Compound, Space group, System, Method, Remark, Result
"amorphous Si0.696C0.109N0.196:H (8 at.% H, density 2.689 g/cm³)", -, -, ML-r²SCAN+rVV10, a learned potential made the glass, formation energy -0.12 eV/atom
BaSrMnTe3, Cmcm, "Mn migration by the interstitial mechanism, charge: 2, path: the easiest", ML-HSE06 on a learned potential's paths, -, migration barrier 0.85 eV
amorphous Si25.9Mg16.6O35.7N21.9, -, -, ML-r²SCAN, a learned potential made the glass, predicted gap with tail states 3.28 eV
tetragonal As2 Na1 O8 Pa1, #119, -, ML-r²SCAN, -, hole mass 3.18 m_e